# ML estimates for possibly hypothetical materials

Crystal	Symmetry	Method	Reflectivity for light of wavelength 633 nm [%]
SrPdSn<sub>4</sub>	Cmcm, orthorhombic	ML-DFT (r2SCAN)	69
Lu<sub>2</sub>PtGe<sub>6</sub>	C2/m, monoclinic	ML-DFT (r2SCAN)	56